Within ML-r²SCAN, a (1 5 0) slab of niobium silicide (Nb3Si) (space group I-4) is found to have a surface energy of 2.45 J/m^2. Within ML-r²SCAN, the (010) surface of PdSeS (space group Pmn21) is found to have a surface energy of 0.19 J/m^2. The (100) surface of Mg2Pd3Ag (space group P4/mmm) was studied in ML-r²SCAN, where its surface energy equals 1.48 J/m^2. The (311) surface of Y2WRu5B2 (space group P4/mbm) was studied in ML-r²SCAN, where its surface energy equals 2.39 J/m^2. Within ML-r²SCAN, a (20-23) slab of aluminum carbide (Al3C4) (space group P63/mmc) is found to have a surface energy of 1.31 J/m^2. A (1 0 9) slab of Sb4W2V3 (space group I4/mmm) was studied in ML-r²SCAN, where its surface energy equals 0.72 J/m^2. A (2 1 0) slab of Ta2C (ditantalum carbide) (space group Pnma) was studied in ML-r²SCAN, where its surface energy equals 3.02 J/m^2. A (0 4 1) slab of V-Mo-Cr compound V2Mo5Cr (space group Pbam) was studied in ML-r²SCAN, where its surface energy equals 3.09 J/m^2. Within ML-r²SCAN, a (1 1 0) slab of barium hafnium nitride (BaHfN2) (space group P4/nmm) is found to have a surface energy of 1.11 J/m^2. A (1 0 -1) slab of Mo-Ni-Pd compound MoNiPd4 (space group P2/m) was studied in ML-r²SCAN, where its surface energy equals 1.84 J/m^2. A (0 2 1) slab of manganese chromium nitride (MnCr2N3) (space group P212121) was studied in ML-r²SCAN, where its surface energy equals 1.80 J/m^2. A (2 2 1) slab of Pd-Be compound PdBe (space group P213) was studied in ML-r²SCAN, where its surface energy equals 1.85 J/m^2.